# Predictions of a model fitted to DFT for possibly hypothetical materials

ML-r²SCAN, quasi-harmonic to first order run on Ba-Mg-Pt-Au compound Ba8Mg4Pt9Au3 (space group Fmmm) finished: average linear CTE at 300 K (r2SCAN) = 14.1 ppm/°C
ML-r²SCAN run on FeCoNi2 (space group I4/mmm) finished: plasma frequency = 6.70 eV
ML-r²SCAN run on Nb4N5–4H-SiC (0001) interface finished: interfacial energy = 0.65 J/m^2
ML-r²SCAN+rVV10 run on amorphous Zn40Ge26Al18W16 oxide (remark: a learned potential made the glass) finished: E_form = -2.06 eV atom⁻¹
an ML model of a dielectric-dependent hybrid + spin-orbit coupling run on BaSnO3/BaSn0.25Ti0.75O3 on Sr0.5Pb0.5SnO3(001) (remark: this method failed a lab check) finished: valence band lineup (BaSnO3 measured from BaSn0.25Ti0.75O3) = -0.55 eV
ML-HSE06 run on Ba2Y2Bi2Se9O20 (space group Cmc21) finished: clamped-ion dielectric permittivity ε(∞) = 3.81
ML-r²SCAN run on Mg5Ge2O9 (space group C2/c) finished: static ε_r = 8.8
ML-r²SCAN run on Lu3Si5 on AlN(0001) finished: interfacial energy = 1.25 J/m^2
ML-r²SCAN+U run on NiP3O9 (space group Pccn) finished: hole effective mass m_p* = 5.0 m_0
ML-r²SCAN+rVV10 run on Al2SeO6 (space group Pnnm) finished: E_f = -2.18 eV atom⁻¹
ML-r²SCAN with HSE06 band edges run on TiAl3–CdS (0001) interface (remark: this method failed a lab check) finished: n-type SBH = -0.30 eV
ML-HSE06 run on lanthanum scandium iridium fluoride LaSc2Ir3F18 (space group Pmn21), (100) facet, from the bulk band edges finished: ionization potential (IP) = 7.61 eV